Q: What does ML-r²SCAN give for Ba5Ag4In (No. 123)?
A: The modulus of rigidity is 12 GPa.